crystal; symmetry; case; functional; remark; result
B1 Be2 N4 P1; I-42m, #121; -; ML-r2SCAN; -; bulk modulus 279 GPa
Ti3CMn2N; Fd-3m; -; ML-r2SCAN; -; shear modulus 140 GPa
Cr4 Hf5 Sc1 Ti2 W5; C2/m, #12; -; ML-r2SCAN; -; plasma frequency 2.24 eV
Al3 Fe1 Ni2; Pnma, #62; (101) facet; ML-PBEsol; -; surface energy 2.17 J/m²
SiO2-B2O3-Li2O glass (molar ratio 90.7:5.5:3.8); -; -; ML-r2SCAN+rVV10; a learned potential made the glass; formation energy -2.91 eV/atom
Co4 Sb1 Te3; P4, #75; -; ML-r2SCAN; -; energy of formation 0.02 eV per atom
Pr2Pd3PtAl2; P3m1; -; ML-r2SCAN; 4f levels left out; predicted band gap 0.00 eV
Ba2CrUS6; C2; (100) surface; ML-r2SCAN+rVV10; -; ionization potential 5.08 eV
Mg1 S2 Zn1; Cm, #8; Mg/Zn site exchange, charge: 0; ML-r2SCAN+rVV10; -; energy to exchange two nearby atoms -0.05 eV
MgAg(110) contact on BaMg2As2(10-11); -; -; ML-r2SCAN+rVV10 with HSE06 band edges; this method failed a lab check; electron barrier 0.52 eV
Cu2 Hg1 S4 Si1; I-42m, #121; -; ML-r2SCAN+rVV10; -; hole mass 1.01 m_e
B10 Br2 H10 N2 Pt2; P-1, #2; -; ML-HSE06; -; predicted band gap 2.98 eV
CuAlTeSe; Cc; -; ML-r2SCAN; -; mean lattice thermal conductivity with one isotope of each element at 300 K by the Boltzmann equation in r2SCAN 7.2 W/(m K)
Br2 Nb1 O2 Tl1; Amm2, #38; (111) facet; ML-r2SCAN+rVV10; -; surface energy 0.35 J/m²
ZrTi3N4; P21/c; -; ML-PBEsol; -; resistivity at 300 K 20.6 μΩ cm
Ge1 Mn4 Ru1; Cmmm, #65; -; ML-r2SCAN; -; shear modulus 65 GPa